Approximate values from a learned model for real and hypothetical materials

compound  symmetry  method  hydrostatic bulk modulus [GPa]
SnNbO₂  P-6m2, no. 187  ML-DFT (r2SCAN)  138
BaPdTeO6  P312  ML-DFT (r2SCAN)  96
SrPtTeO6  P312  ML-DFT (r2SCAN)  99
Ba₂La₁₂Y₆MgGe₆S₄₂  P3, no. 143  ML-DFT (r2SCAN)  61